A fitted model's guesses for materials that may not exist (not simulated directly)

Formula; Space group; Functional; Refractive index at 589 nm (along c)
YRb3As2; Ibam; ML-r2SCAN+rVV10 shifted to the HSE06 gap; 2.92